Within ML-r2SCAN, the (010) surface of CaPd2Zn5 (Immm) is found to have a work function of 3.85 eV.
Ni(OH)₂ (2L) was studied in ML-r²SCAN+rVV10 (remark: this method failed a lab check), where its work of separation equals 0.643 J/m².
Within ML-r²SCAN+rVV10, without spin-orbit coupling, over all directions, K2TeS3 (P-3) is found to have an electron effective mass of 1.42 m_e.
GaAs/GaAs0.4375Sb0.5625 on Al0.8125Ga0.1875As(001) was studied in ML-HSE06 + SOC (remark: this method failed a lab check), where its electron barrier from the first layer into the second equals 0.21 eV.
PdSn₂Sr₂ (C2/m, No. 12) was studied in ML-r2SCAN, where its formation energy equals -0.78 eV/atom.
Within an ML model of a dielectric-dependent hybrid + SOC, the interface of Ca₀.₅Pb₀.₅SnO₃ with LaAlO₃, pseudomorphic on AgNbO₃(001) (remark: this method failed a lab check) is found to have an electron barrier from the first layer into the second of 1.15 eV.
Within ML-r²SCAN+rVV10 with HSE06 band edges, Fm-3m LiF(100) on P4/nmm BaHCl(001) is found to have a valence offset (film less substrate) of -3.36 eV.
1L-HfSe₂/RuAl(110) was studied in ML-r²SCAN+rVV10 with HSE06 band edges (remark: this method failed a lab check), where its electron barrier equals 0.29 eV.